Rough figures, taken from calculations and perturbed at random.

Approximate DFT-r2SCAN metastable double donor level (2+/+) above Ev for In_Ga-N_O in beta-gallium oxide: about -0.2 eV.
In the approximate DFT-r2SCAN description of interstitial nitrogen (N_i) diffusion in tetragonal strontium titanate (I4/mcm, tetragonal, -1 charge state), the migration barrier in all three dimensions is about 1.52 eV.
Turning to an Ag3In contact to Ge(111) (remark: this method failed its lab check), the approximate r2SCAN with HSE06 band edges ΦBp amounts to about -0.72 eV.
The approximate HSE06 + SOC prediction for the change in n-type Schottky barrier height of the In-doped a-Ti0.50(Si,Ge)0.50/Si0.5Ge0.5 contact (sample 3, dopant on Ge site 3 in plane 4, with 3 Ge and 1 Si neighbors) is 0.3 eV.
